trigonal Na20HBr16Cl3 (P3) | ML-r2SCAN | m*_DOS (electrons) 0.5 m_e